Rough figures, taken from calculations and perturbed at random

{"formula": "monoclinic HfO2", "case": "Si_Hf substitutional defect with the Nb_Hf substitutional defect as its nearest neighbour", "xc": "approximate HSE06", "fixed-charge binding energy for Nb_Hf(-1) + Si_Hf(-1) → Nb_Hf–Si_Hf(-2) [eV]": 0.44}
{"formula": "wurtzite GaN", "case": "Fe_Ga-Sn_Ga complex", "xc": "approximate HSE06", "association energy for Fe_Ga(-1) + Sn_Ga(+1) → Fe_Ga–Sn_Ga(0) [eV]": 0.92}
{"formula": "w-AlN", "case": "Zn at a site normally held by Al immediately neighbouring one Li atom in place of a host Al atom", "xc": "approximate HSE06", "reaction energy gain for Li_Al(0) + Zn_Al(0) → Li_Al–Zn_Al(0) [eV]": 0.05}